compound	space group	case	functional	remark	result
TaIrCuPb	F-43m	-	ML-DFT (r2SCAN)	-	estimated band gap 0.0 eV
a-Ag-Te-P-Se (16 at.% Te, 10 at.% P and 8 at.% Se, balance Ag)	-	-	ML-r²SCAN with HSE06's shift	a learned potential made the glass; this method failed a lab check	estimated Tauc gap 1.2 eV
Li₃PO₄(110) (lithiophosphate type) covered by Pb(111)	-	-	ML-r²SCAN+rVV10	this method failed a lab check	work of separation 0.3 J/m²
WGa2	P63/mmc	-	ML-DFT (r2SCAN)	-	estimated band gap 0.0 eV
β-Ga2O3/β-Al0.25Ga1.75O3 on β-Al0.25Ga1.75O3(001)	-	-	an ML model of a dielectric-dependent hybrid + spin-orbit coupling	this method failed a lab check	hole barrier from the first layer into the second 0.0 eV
W9C	P1	-	ML-DFT (PBEsol)	-	shear modulus 147 GPa
AlVO4	I-4	Li on V's site	ML-DD-RSH-CAM	further charges may be stable	transition level above valence band (0/-1) 4.8 eV
HfRh3 on ZnSe(001)	-	-	ML-r²SCAN with HSE06 band edges	this method failed a lab check	electron barrier 1.0 eV